Surrogate-model predictions

Q: What does ML-estimated hybrid DFT (HSE06) give for the chlorine-gallium pair (ClN–GaAl) in 2H-AlN (remark: shallow levels aren't counted)?
A: The (+2/0) level's depth below the conduction band minimum is 1.09 eV.